Nb3Ge (niobium-germanium) (space group P4_2/n), interstitial Nb (Nb(i)) diffusion, path: the easiest
functional: ML-r2SCAN on a learned potential's paths
migration barrier: 0.33 eV

Mg2CdSnS4 (space group I-42m), vacancy-mediated Mg self-diffusion, ion charge: 1, path: the easiest
functional: ML-r2SCAN on a learned potential's paths
migration barrier: 0.92 eV

Mn2NiAl2B2 (space group P2/m), B migration by the vacancy mechanism, path: the easiest
functional: ML-r2SCAN on a learned potential's paths
migration barrier: 1.20 eV

BaIn2Sb4 (space group Pnma), vacancy-mediated In self-diffusion, ion charge: 2, path: the easiest
functional: ML-r2SCAN+rVV10 on a learned potential's paths
migration barrier: 0.95 eV

Pb4ZrTi3O12 (PZT 25/75) (space group I4mm), vacancy-mediated O self-diffusion, ion charge: -2, path: the easiest
functional: ML-r2SCAN on a learned potential's paths
migration barrier: 0.66 eV

Zr2C (dizirconium carbide) (space group P-3m1), vacancy-mediated Zr self-diffusion, path: the easiest
functional: ML-r2SCAN on a learned potential's paths
migration barrier: 2.11 eV

Na4SiO4 (space group P-1), O migration by the interstitial mechanism, charge: 1, path: the easiest
functional: ML-HSE06 on a learned potential's paths
migration barrier: 0.69 eV

Ni13SnGe2Au2 (space group P31m), vacancy-mediated Ni self-diffusion, path: the easiest
functional: ML-r2SCAN on a learned potential's paths
migration barrier: 0.87 eV